Surrogate-model predictions

Task: estimate the surrogate r2SCAN+rVV10 result for a NbAs(001) (I4_1md)/Nb3Se4(10-10) (P6_3/m) stack.
Answer: work of separation 2.7 J/m²

Task: estimate the surrogate r2SCAN+rVV10 result for a PdHg(110) (P4/mmm)/Ti3AlC(100) (Pm-3m) stack.
Answer: work of separation 2.6 J/m²